Estimates, from a fitted model

ML-estimated average volume per atom [Å³]:
Zr5U3O8 is 13.83
Th2H6Se is 12.48
monoclinic HoU2H6NO9 (P21/c) is 11.00
Th0.98Hf0.02GeTe is 26.4
ThSi3Ni is 16.91
Mo0.5U0.5OF4 is 15.65
CsThW2ClO8 is 18.18
YbPaS4 is 21.9